Formula	Space group	Functional	Mean atomic volume [Å3/atom]
rhombohedral AgRh₈Sc₃	R3m	ML-r2SCAN	16